ML estimates (not first-principles results)

Calculations on a-Si10As30S60 (at.%) with ML-r²SCAN+D3 (remark: a learned potential made the glass) yield an estimated gap without tail states of 2.31 eV.

With ML-r²SCAN+rVV10 with HSE06 band edges, we obtain for a film of Os (0001) on diamond-structured C (110) an electron barrier of 4.18 eV.